Estimates, from a fitted model

Columns: ML-estimated coefficient of thermal conductivity [W/(m K)]; ML-estimated volume modulus [GPa]; ML-estimated volume per atom [Å³]; ML-estimated thermal expansion coefficient [ppm/K]
B0.4Si0.6 25.8 141 12.4 6.8
Mn0.97Fe0.02Ba0.001Mg0.004CO3 4.49 111 10.3 12.6
PtI 15.9 34.9 27 21.8
Sr3Ge2O7 2.71 89 15.4 10.4
LiY0.93Sm0.07F4 4.97 80 12.0 12.2
BiCrSe 2.45 47.5 24 13.0
Sc0.03Al0.97N 34.5 201 10.5 4.1
Pb0.44Sr0.56Se 0.91 44.2 30 16.2
Mg0.9Ni0.1O 13.4 161 9.3 11.6
GaHS2 5.9 32.4 18.8 10.3
Hf6Ni20Te13 3.14 80 17.8 13.7
YN0.0099C0.9801 7.6 116 16.8 9.0
Be0.3Ni0.7O 14.5 194 8.6 10.7
CsZn2Cl5 0.71 14.2 29 27.8
Rb4La3Ag3Hg6Se14 0.373 30.7 29 19.3
Mn0.8Cd0.2Te 2.02 34.4 30 5.4
C2Pt (Imma, #74) 50.1 176 11.3 7.6
Rb0.4K0.6CdSb 1.04 22.9 33 27.8
Nb17O31 2.95 234 11.7 4.3
Sr0.7Ca0.3SiO3 1.84 96 13.6 10.5
Ti1.007S1.2Se0.8 4.09 42.3 20 16.9
Al4O3 6.7 138 11.3 8.9
Ca6Eu2TiSi2O15 2.61 119 13.2 7.8
SbBi 10.5 37.0 33 12.2